Surrogate-model predictions for known or invented materials (not calculations).

| crystal | space group | functional | reflectance at 450 nm [%] |
|---|---|---|---|
| monoclinic Hf10Mg15Co4Ge3Au12 | Cm | ML-r²SCAN | 51.7 |